Q: What does ML-r²SCAN+rVV10 give for the (11-3) surface of Zr23O4N28 (C2/m)?
A: The VBM depth below vacuum is 4.95 eV.

Task: estimate the ML-r²SCAN+rVV10 result for the (111) surface of Tl2ScSbTe4 (P-4).
Answer: VBM depth below vacuum 4.73 eV